Estimated by a model fitted to DFT

{"formula": "α-quartz SiO2", "case": "Be on Si's site next to Nb on Si's site", "xc": "ML-predicted HSE06", "binding energy (positive if they attract) (Be_Si(-2) + Nb_Si(+1) → Be_Si–Nb_Si(-1)) [eV]": 2.72}
{"formula": "polar orthorhombic HfO2", "case": "Lu on Hf's site next to W on Hf's site", "xc": "estimated HSE06", "binding energy for Lu_Hf(-1) + W_Hf(+1) → Lu_Hf–W_Hf(0) [eV]": 0.29}
{"formula": "4H-SiC", "case": "pair made of a vanadium substitutional on Si and a Zr substitutional on Si", "xc": "estimated HSE06", "binding energy of the complex (neutral pair from neutral constituents, > 0 is attractive) [eV]": 0.28}
{"formula": "AlAs", "sg": "F-43m", "case": "diffusing He interstitials with charge 0, zinc-blende", "xc": "ML-r2SCAN", "migration energy [eV]": 0.85}
{"formula": "wurtzite GaN", "sg": "P63mc", "case": "nearest-neighbour configuration of a single Sn atom replacing Ga and Se at a site normally held by N", "xc": "ML-predicted HSE06", "binding energy (Fermi level at the valence band's top) [eV]": -0.85}
{"formula": "alpha-Al2O3", "sg": "R-3c", "case": "single F atom replacing O and Ca substituting for Al side by side", "xc": "ML-predicted HSE06", "remark": "shallow levels aren't counted", "location of ε(+1/0) above the valence band edge [eV]": 0.66}
{"formula": "HfZrO4", "sg": "Pc", "case": "Lu in interstitial configuration [+3], ordered ferroelectric", "xc": "surrogate HSE06", "hopping barrier for long-range diffusion [eV]": 2.38}
{"formula": "zinc-blende CdTe", "sg": "F-43m", "case": "Ti at a site normally held by Cd and substitutional As on the Te site side by side", "xc": "ML-estimated HSE06", "complex binding energy for total charge +1 [eV]": 0.89}
{"formula": "bixbyite In2O3", "sg": "Ia-3", "case": "nearest-neighbor pair of Si replacing an In atom and As replacing an In atom", "xc": "ML-HSE06", "remark": "shallow levels aren't counted", "energy of the +3/+1 transition below the conduction band bottom [eV]": 0.54}
{"formula": "rock-salt MgO", "case": "Bi_int in charge state +5", "xc": "ML-r2SCAN", "kinetic barrier to long-range diffusion [eV]": 3.76}
{"formula": "C", "sg": "Fd-3m", "case": "Be on C's site next to Sb on C's site", "xc": "estimated HSE06", "binding energy (attraction positive) for Be_C(-1) + Sb_C(+1) → Be_C–Sb_C(0) [eV]": 2.85}
{"formula": "wurtzite BeO", "case": "interstitially diffusing Ru in charge state +2", "xc": "estimated r2SCAN", "hopping barrier for long-range diffusion [eV]": 2.2}
{"formula": "rhombohedral LaAlO3", "case": "substitutional Na on the Al site next to Ca occupying one La site", "xc": "surrogate HSE06", "binding energy, neutral complex from neutral partners [eV]": 0.93}
{"formula": "monoclinic ZrO2", "case": "complex of Hf substituting for Zr and P at a Zr site", "xc": "ML-HSE06", "remark": "shallow levels aren't counted", "transition level above valence band (+2/+1) [eV]": 0.39}
{"formula": "gallium(III) antimonide", "case": "complex of interstitial gallium and an interstitial vanadium atom", "xc": "ML-HSE06", "E_bind (Gaᵢ⁺¹ + vanadiumᵢ⁺¹ -> (Gaᵢ–vanadiumᵢ)⁺², energy released on pairing) [eV]": 0.3}
{"formula": "β-Si3N4", "sg": "P63/m", "case": "nearest-neighbor pair of an Y_Si substitution and rhenium replacing a silicon atom", "xc": "ML-estimated HSE06", "fixed-charge binding energy for Re_Si(-1) + Y_Si(-1) → Re_Si–Y_Si(-2) [eV]": -0.21}